ML-r2SCAN and r2SCAN+rVV10 gives bismuth trisulfide in #12 an electronic part of the relative permittivity (ε_el) of 11.2.
ML-r2SCAN with HSE06's shift predicts that amorphous B63Ni37 oxynitride with 42% N (remark: a learned potential made the glass; this method failed a lab check) has a predicted Tauc gap of 3.81 eV.
ML-r2SCAN meta-GGA predicts that a (110)-oriented Ir4K3Pb4 surface in #217 has a surface energy of 0.62 J m-2.
ML-r2SCAN meta-GGA gives amorphous 77WO3-19SiO2-4ZrO2 (mol%) (remark: a learned potential made the glass) a dielectric constant κ (static) of 9.4.
ML-r2SCAN meta-GGA gives Au5Pd6V in #71 an E_form of -0.17 eV per atom.
ML-r2SCAN meta-GGA gives Ga2AsSb(110) with a TiCu overlayer a γ_int of -0.03 J m-2.
ML-r2SCAN meta-GGA gives orthorhombic DyInO3 a direction-averaged phonon thermal conductivity of the isotopically pure crystal at 300 K from the Boltzmann transport equation with r2SCAN of 2.29 W/m·K.
ML-r2SCAN with HSE06 band edges gives an O_i center in Na4O5U in #87 (in the growth that favours it most) (remark: further charges may be stable) a formation energy for E_F in the middle of the band gap of 2.16 eV.
ML-r2SCAN meta-GGA predicts that Cd3O6Sb2 in #55 has an effective hole mass of 1.91 m₀.
ML-r2SCAN+U predicts that Na4Sc(P3O9)2·4H2O in #2 has an E_form of -2.17 eV per atom.
ML-r2SCAN with HSE06 band edges predicts that a S_Se center in Ca3S2Se in #164 (in the growth that favours it most) (remark: further charges may be stable) has a formation energy for E_F in the middle of the band gap of -0.08 eV.
ML-r2SCAN+rVV10 gives a film of I4/mcm TlSe(110) on P6_3/mmc AgAlO2(11-20) (remark: this method failed a lab check) a work of separation of 0.64 J m-2.